crystal	symmetry	theory	heat of formation [eV atom⁻¹]
La10Hf3Bi3	P-62m	ML-r2SCAN	-0.40
Rb2TcH9	P-62m, hexagonal	ML-r2SCAN	-0.27